Estimated by a model fitted to DFT

- film of Ca(001) on PdSi(011): ML-estimated r²SCAN+rVV10 (remark: this method has passed no lab check, and failed one on pairs that react) work of separation 2.35 J/m²
- tetragonal InBi(001) on top of hexagonal V2AlC(0001): ML-estimated r²SCAN+rVV10 work of separation 1.93 J/m²
- Pmc21 AlGaN2(010) [wurtzite (10-10)] on Pnma YCuS2(100): ML-estimated r²SCAN+rVV10 work of separation 0.74 J/m²
- P63/mmc TiSe(10-10) on Ibam Ba2ZnAs2(010): ML-estimated r²SCAN+rVV10 (remark: this method failed a lab check: work of separation) work of separation 0.52 J/m²